Machine-learning estimates for possibly hypothetical materials (not first-principles results)

We ran ML-r2SCAN+rVV10 on the (112) face of SiGeSe16 in P4/mmm and found that its VBM depth below vacuum is 5.36 eV.

We ran ML-r²SCAN on the (001) face of PrVO4 in I41/a (remark: 4f levels left out) and found that its VBM depth below vacuum is 7.21 eV.

We ran ML-r²SCAN on the (001) face of Sr2Zr3Mn6VSnO24 in P-1 and found that its VBM depth below vacuum is 5.04 eV.

We ran ML-r2SCAN+U on the (110) surface of Na5MoO5 in P4132 and found that its VBM depth below vacuum is 2.41 eV.

We ran ML-r²SCAN on the (111) face of BaHfN2 in Pna21 and found that its VBM depth below vacuum is 2.34 eV.

We ran ML-r2SCAN+rVV10 on the (110) face of MoSi2O7 in P21 and found that its VBM depth below vacuum is 8.34 eV.

When the (010) face of SrNdGaO4 in P21/c is calculated with ML-r²SCAN (remark: 4f levels left out), the VBM depth below vacuum is 5.44 eV.

When the (010) face of K2Li3GaO4 in Ibam is calculated with ML-r²SCAN, the VBM depth below vacuum is 3.12 eV.